Surrogate-model predictions

ML-predicted r²SCAN+rVV10 predicts that P-6m2 TaN(10-11) on Pm-3m MgPd(111) has a work of separation of 3.36 J/m².

ML-predicted r²SCAN+rVV10 predicts that the Tl(0001)–OsB$_2$(210) interface (remark: this method has passed no lab check, and failed one on pairs that react) has a work of separation of 1.56 J/m².

ML-predicted r²SCAN+rVV10 predicts that the Zr$_3$AlN(010) [Cmcm]/Zr$_5$Al$_3$C(10-10) [P6$_3$/mcm] interface has a work of separation of 3.65 J/m².

ML-predicted r²SCAN+rVV10 gives the SrSnO$_3$(010) [Pnma]/BaTe$_3$(001) [P-42$_1$m] interface a work of separation of 0.44 J/m².

ML-predicted r²SCAN+rVV10 predicts that the Mg(0001)–Ca-terminated CaZrO$_3$(010) interface (remark: this method failed a lab check: a work of adhesion's change between two substrates) has a work of separation of 0.93 J/m².

ML-predicted r²SCAN+rVV10 gives the La(001)–ε-TaN-structured TaN(11−20) interface (remark: this method has passed no lab check, and failed one on pairs that react) a work of separation of 2.6 J/m².

ML-predicted r²SCAN+rVV10 predicts that the Ti(10-10) [P6$_3$/mmc]/MoN(10-10) [P6$_3$mc] interface has a work of separation of 4.95 J/m².

ML-predicted r²SCAN+rVV10 predicts that the Ir$_2$P(110) [Fm-3m]/Sr$_3$Sn$_2$O$_7$(100) [Cmcm] interface (remark: this method failed a lab check: work of separation) has a work of separation of 0.88 J/m².

ML-predicted r²SCAN+rVV10 gives the Cu$_2$ZnSiS$_4$(010) [Pmn2$_1$]/Cs$_2$HgO$_2$(110) [I4/mmm] interface a work of separation of 0.36 J/m².

ML-predicted r²SCAN+rVV10 gives the Co(111) [Fm-3m]/LaTe(100) [Fm-3m] interface a work of separation of 2.04 J/m².

ML-predicted r²SCAN+rVV10 predicts that the AgInSe$_2$(101) [I-42d]/YF$_3$(010) [Pnma] interface has a work of separation of 0.41 J/m².

ML-predicted r²SCAN+rVV10 predicts that the TaN(10-10) [P-6m2]/LaGa$_2$(0001) [P6/mmm] interface has a work of separation of 2.79 J/m².

ML-predicted r²SCAN+rVV10 gives the Co$_2$Si(001) [Pnma]/BiTaO$_4$(010) [Pnna] interface (remark: this method failed a lab check: work of separation) a work of separation of 0.74 J/m².

ML-predicted r²SCAN+rVV10 gives Im-3m Nb(110) on Ccce AuSn4(110) a work of separation of 2.79 J/m².

ML-predicted r²SCAN+rVV10 gives the YAg(110) [Pm-3m]/Ho$_2$O$_2$Se(01-11) [P-3m1] interface (remark: this method failed a lab check: work of separation) a work of separation of 1.8 J/m².

ML-predicted r²SCAN+rVV10 gives the MgF$_2$(100) [P4$_2$/mnm]/CdCN$_2$(01-12) [R-3m] interface a work of separation of 0.46 J/m².

ML-predicted r²SCAN+rVV10 gives the Mg(0001)–MgWO$_4$(010) interface (remark: this method failed a lab check: a work of adhesion's change between two substrates) a work of separation of 0.61 J/m².

ML-predicted r²SCAN+rVV10 gives the CuSbS$_2$(100) [Pnma]/AgAlTe$_2$(110) [I-42d] interface a work of separation of 0.36 J/m².

ML-predicted r²SCAN+rVV10 gives the MoB$_2$(10-14) [R-3m]/TiB$_2$(10-11) [P6/mmm] interface a work of separation of 3.19 J/m².

ML-predicted r²SCAN+rVV10 predicts that Fd-3m MgCu2(111) on Fm-3m PbS(100) (remark: this method failed a lab check: work of separation) has a work of separation of 1.4 J/m².

ML-predicted r²SCAN+rVV10 gives the PdAs$_2$(100) [Pa-3]/BaO(100) [Fm-3m] interface (remark: this method failed a lab check: work of separation) a work of separation of 0.64 J/m².

ML-predicted r²SCAN+rVV10 predicts that P4/nmm LaSF(001) on Pnma AlO2H(100) has a work of separation of 0.34 J/m².

ML-predicted r²SCAN+rVV10 predicts that Fm-3m TbTe(100) on I4/mcm Zr2Si(101) has a work of separation of 1.61 J/m².

ML-predicted r²SCAN+rVV10 gives the Pt$_2$Ge$_3$(100) [Pnma]/MgF$_2$(100) [P4$_2$/mnm] interface (remark: this method failed a lab check: work of separation) a work of separation of 0.42 J/m².